The following values are all machine-learning estimates of the named functional's results, rather than calculations or measurements. Some random noise has been added.

At the ML-predicted HSE06 level, the binding energy (energy released when two neutral defects form a neutral pair) for an interstitial Mo atom in the first coordination shell of interstitial W in silicon is about 0.7 eV.
In the ML-predicted HSE06 description of a substitutional Te atom next to Zn at an interstitial site in Ge (Fd-3m), the binding energy (energy released when two neutral defects form a neutral pair) is 0.7 eV.
Estimated dopant segregation energy (best interface site relative to the semiconductor interior, negative if the interface is preferred) for interstitial vanadium at the interface between Zr3Au and Si(110) (remark: an idealized interface) (ML-predicted r2SCAN): -2.3 eV.
ML-predicted r2SCAN predicts the minimum segregation energy (interface minus semiconductor interior, at the most favourable site) for one C atom in an interstitial position at the interface of Tl on Ge(111) (remark: an idealized interface) to be about -1.1 eV.
The binding energy obtained with ML-predicted HSE06 for a defect pair in wurtzite BeO with Sb occupying one Be site next to one Cd atom in place of a host Be atom (remark: all defects neutral) is 1.2 eV.
Applied to a layer of Ir(111) on a substrate of B-type pentoxide-type Ta2O5(111) with 2.0 atoms of Si per square nanometre sandwiched between them (remark: not checked against measurements), ML-predicted r2SCAN gives the relaxed work of adhesion as 0.9 J/m².
Method: ML-predicted r2SCAN; property: relaxed film-substrate work of separation; structure: the Rh(111)/Si3N4(0001) (α-silicon nitride structure) interface after the addition of H at 0.44 monolayer coverage (remark: not checked against measurements); value: 1.2 J/m².
For the Hf3Si2/Si(001) interface with interstitial O (remark: an idealized interface), ML-predicted r2SCAN gives the dopant segregation energy (best interface site relative to the semiconductor interior, negative if the interface is preferred) as -1.92 eV.
The ML-predicted HSE06 functional places the binding energy for the nearest-neighbour configuration of Al occupying one Mo site and Ta occupying one Mo site in bulk 2H-MoS2 (remark: all defects neutral) at 0.3 eV.
Entry for the Nb interstitial in the interfacial region of Mo3Si (A15)/Ge(110) (remark: an idealized interface): ML-predicted r2SCAN best-site segregation energy = -3.3 eV.
Our ML-predicted HSE06 estimate of the binding energy (separated minus paired, all defects neutral) for the 1NN complex of vanadium on the Ge sublattice with one W atom in place of a host Ge atom in Ge (Fd-3m) is about 2.1 eV.
In this work, the relaxed adhesion energy (work per area to split the interface, minimized over which surface keeps the impurity) for an overlayer of Nb(110) on baddeleyite-type HfO2(-111) with an amount of B equivalent to 0.45 ML at the buried interface (remark: not checked against measurements) at the ML-predicted r2SCAN level is 1.34 J/m2.
Estimated association energy (energy released on pairing, with all species neutral) for the 1NN complex of the Se_Ge substitutional defect with Ga substituting for Si in SiGe, ordered as zinc blende (the real alloy is random) (ML-predicted HSE06): about 2.0 eV.
Our ML-predicted r2SCAN estimate of the interfacial segregation energy for the Te-on-Ge substitution where Ga meets Ge(001) (remark: an idealized interface) is about -2.3 eV.
Question: For the Cu(111)/YF3(010) (β-YF3 structure) interface after the addition of 1/3 ML of F (remark: this method failed a lab check: a work of adhesion's change between two substrates), what is the work of separation in ML-predicted r2SCAN+rVV10? Answer: 0.94 J/m².
Result for the nearest-neighbour configuration of Pt occupying one Si site and the Cd-on-Si substitution in Si (Fd-3m), ML-predicted HSE06 level, binding energy (energy released when two neutral defects form a neutral pair): about 0.7 eV.
For a single Cu interstitial adjacent to a single Ag atom replacing Ga in wurtzite GaN, we find the ML-predicted HSE06 binding energy (energy released when two neutral defects form a neutral pair) to be 4.0 eV.
